# A fitted model's guesses for materials that may not exist (not first-principles results)

Q: What does ML-r2SCAN give for Ta3Mn2Ru (P4/mmm)?
A: The R(450 nm) is 58.2 %.

Task: estimate the ML-r2SCAN result for ScGaAu2Al2 (P-3m1).
Answer: mass density 8.97 g/cm³

Q: What does ML-r2SCAN give for La2Pt4CuPd3 (P-4m2)?
A: The L* value is 78.9.

Task: estimate the ML-r2SCAN result for CdHfAsP (Imm2).
Answer: maximum d33 over all directions 2.5 pC/N